Approximate values from a learned model for real and hypothetical materials

## LaYO2 (space group R-3m, No. 166), (0001) surface plane
ML-r2SCAN meta-GGA results
work function Φ: 3.06 eV

## t-ZrO2 (101)/cubic ZrO2 (111) junction
ML-r²SCAN+rVV10 with HSE06 band edges results
valence band discontinuity ΔEv (positive if higher in the film): -0.35 eV

## a-SiO2/(Ba,Eu)Ox/a-HfO2 (Ba:Eu = 50:50 in the interlayer)
ML-r2SCAN meta-GGA results
remark: a learned potential made the glass; this method failed a lab check; the HfO2 is largely crystalline
change in threshold voltage: -0.968 V

## Sb8CAs4S3 (space group R-3m, No. 166)
ML-r2SCAN meta-GGA results
plasma frequency ωp: 1.98 eV

## crystalline IrZrC2 on amorphous HfO2 with 4.5 O/nm² between them
ML-r2SCAN meta-GGA results
remark: a learned potential made the glass; this method failed a lab check
effective work function: 3.95 eV

## Ba3V2O8 (space group R-3m), La on Ba's site
ML-HSE06 hybrid DFT results
remark: further charges may be stable
(1+/0) defect level above the top of the valence band: 4.29 eV

## BaAg2 (011)/tetragonal GeO2 (100) Schottky contact
ML-r²SCAN+rVV10 with HSE06 band edges results
remark: this method failed a lab check
ΦBn: -0.16 eV

## SrLa2Al2O7 (space group I4/mmm, No. 139), absolute temperature 300 K
ML-r2SCAN meta-GGA results
isotopically pure lattice thermal conductivity: 7.7 W m⁻¹ K⁻¹

## Pd(111) on LaGaO3(100) (orthorhombic perovskite structure)
ML-r²SCAN+rVV10 results
remark: this method failed a lab check
reversible work per unit area to separate the interface into two free surfaces: 1.42 J m⁻²

## ordered WSe0.8S1.2 (space group R3m, No. 160), point defect Mn_{W}, at the chemical potential limit most favorable to the defect
ML-r²SCAN with HSE06 band edges results
remark: further charges may be stable
formation energy with the Fermi level at midgap: 1.65 eV

## KNbO3/La0.5Bi0.5Al0.25In0.75O3 on NaTaO3(001)
an ML model of a dielectric-dependent hybrid with spin–orbit coupling results
remark: this method failed a lab check
valence band discontinuity ΔEv (positive if higher in KNbO3): -0.91 eV

## largely disordered LuSc on amorphous HfO2
ML-r2SCAN meta-GGA results
remark: a learned potential made the glass
unrelaxed interfacial separation energy per unit area: 4.67 J m⁻²

## BaIrIn6 (space group Pmma, No. 51)
ML-r2SCAN meta-GGA results
predicted band gap: 0.00 eV

## MgCN2 (space group R-3m, No. 166)
ML-r2SCAN meta-GGA results
direction-averaged coefficient of linear thermal expansion (CLTE) at 300 K: 11.0 ×10⁻⁶ K⁻¹

## V2Co5Te2P2O22 (space group Pm)
ML-r²SCAN+U results
electron band mass: 4.3 m_0

## GaN channel with a Zr0.7Lu0.3O1.59N0.18 dielectric
ML-r²SCAN with hybrid band edges results
remark: a learned potential made the glass; this method failed a lab check
conduction band discontinuity ΔEc (positive if higher in Zr0.7Lu0.3O1.59N0.18): 1.19 eV

## SrBi2O(BO3)2 (space group P63/m), B on Sr's site, in the growth that favours it most
ML-r²SCAN with HSE06 band edges results
remark: further charges may be stable
formation energy with the Fermi level at midgap: 2.32 eV

## Tb2S3 (space group Pnma, No. 62)
ML-r²SCANh results
remark: without LO-TO splitting
highest optical phonon frequency at Γ: 345 cm⁻¹

## Zn2CdN (space group Cmcm, No. 63), (101) surface plane
ML-r2SCAN meta-GGA results
work function Φ: 4.00 eV

## ordered Sr2.5Ca0.5Mg2 (space group P4/mmm, No. 123)
ML-r2SCAN meta-GGA results
predicted band gap: 0.00 eV

## YMnO3 (space group Pnma, No. 62), point defect v_{O}^{0}, O-rich limit
ML-r2SCAN meta-GGA results
defect formation energy: 4.49 eV

## Ba2ZnSbP (space group P21/m)
ML-r²SCAN+rVV10 results
predicted band gap: 0.62 eV

## non-crystalline hafnium boron aluminum oxide (Hf0.81B0.15Al0.04O1.905)
ML-r²SCAN+rVV10 results
remark: a learned potential made the glass
E-modulus: 141 GPa

## KNaB2C8N8 (space group Pmmn)
ML-r2SCAN meta-GGA results
remark: without LO-TO splitting
highest optical phonon frequency at Γ: 2355 cm⁻¹

## M-LiTa3O8, point defect H_{i}
ML-DD-RSH-CAM results
remark: further charges may be stable
(0/1-) defect level above the top of the valence band: 5.74 eV

## BaZnTiO4 (space group Pnma, No. 62)
ML-HSEsol results
formation energy per atom: -2.75 eV/atom

## BaSc3Tl2N4O13 (space group Cc)
ML-HSE06 hybrid DFT results
predicted band gap: 1.11 eV

## solid solution of rhodium in copper at a temperature of 500 K
ML-r2SCAN meta-GGA results
grain boundary segregation free energy: -0.13 eV

## Zn14WCr (space group Cmmm)
ML-r2SCAN meta-GGA results
formation energy per atom: 0.07 eV/atom

## 4H-SiC channel with a Ti0.8In0.2O1.9 dielectric
ML-r²SCAN with hybrid band edges results
remark: a learned potential made the glass; this method failed a lab check
conduction band discontinuity ΔEc (positive if higher in Ti0.8In0.2O1.9): -0.44 eV

## RbY5Zr2S2N4O (space group P1), (1-10) surface
ML-r2SCAN meta-GGA results
work function Φ: 2.36 eV

## Ni3PtO6 (space group P2_1/c, No. 14)
ML-r²SCAN+U results
plasma frequency ωp: 1.22 eV